ML estimates for possibly hypothetical materials

ML-HSE06 run on Ba5Mn7NbP6O30 (P21/m) finished: predicted energy gap = 3.4 eV
ML-r²SCAN run on HfSiO4–largely disordered ScV interface, interfacial oxygen 7 nm⁻² (remark: a learned potential made the glass; this method failed a lab check) finished: effective workfunction Φ_eff = 3.6 eV
ML-r²SCAN run on InGa5Ge4 (P4/mmm) finished: predicted energy gap = 0.0 eV
ML-r²SCAN+rVV10 run on MgAl2S4 (Imma), at 300 K finished: lattice contribution to thermal conductivity in the isotopically pure limit = 16 W m-1 K-1
ML-r²SCAN run on CsK3Fe3H4NF11 (P1) finished: incompressibility = 35 GPa
ML-HSE06+SOC run on Zn0.4375Mg0.5625Te/ZnTe on GaAs0.375Sb0.625(001) (remark: this method failed a lab check) finished: valence band offset of Zn0.4375Mg0.5625Te with respect to ZnTe = -0.3 eV
ML-r²SCAN run on HfIr3/AlGaN2(000-1) stack finished: γ_int = 1.8 J m-2
ML-r²SCAN run on RhIn on BeTe(001) finished: γ_int = 0.8 J m-2
ML-r²SCAN on a learned potential's paths run on Ca2NiSn8 (P4/mmm), migration of the calcium interstitial, path: the easiest finished: migration energy barrier = 0.6 eV
ML-r²SCAN run on Na2SiAs2 (Ibam) finished: static relative permittivity = 13
ML-HSE06 run on C13H9N3O6S4 (P-1), (010)-oriented surface, from the bulk band edges finished: valence band maximum below the vacuum level = 5.7 eV
ML-r²SCAN+rVV10 run on HfCdGe2Te8Rh2Au2 (Pm), (10-1)-oriented surface finished: surface energy σ = 0.5 J m-2
ML-r²SCAN run on DyPdAs (P6_3/mmc) finished: formation energy from the elements = -1.3 eV atom⁻¹
an ML model of the study of a defect (r²SCAN, against HSE06's band edges) run on Cu2ZnGeTeS3 (Cm), substitutional vanadium on the copper site (remark: further charges may be stable) finished: formation energy of the defect with the Fermi level at mid-gap, under growth conditions that favour it = 1.9 eV
ML-r²SCAN run on VNi3/CdTe(001) stack finished: γ_int = 1.2 J m-2
ML-r²SCAN run on Al2O3–FeW interface (remark: a learned potential made the glass; this method failed a lab check) finished: effective workfunction Φ_eff = 4.2 eV